Within ML-r²SCAN, a (110)-oriented surface of Sc3Zn16Si2Pd9 (Fm-3m) is found to have a γ_surf of 1.35 J m-2.